ML-r2SCAN+U predicts that CrTiMoO$_6$ (P$\bar{4}$2$_1$m) has a maximum atomic magnetic moment μ$_{max}$ of 2.4 Bohr magnetons.